orthorhombic InTe14Pd7Se2 [No. 64] | ML-r2SCAN+rVV10 | formation energy -0.3 eV/atom
triclinic La2Pd3PtRe4 [No. 1] | ML-r2SCAN | formation energy -0.4 eV/atom
Ti4Zn15HgGe4O32 [Cmc21] | ML-r2SCANh | formation energy -2.0 eV/atom
cubic C5H4O3 [No. 202] | ML-rev-vdW-DF2 | formation energy -0.4 eV/atom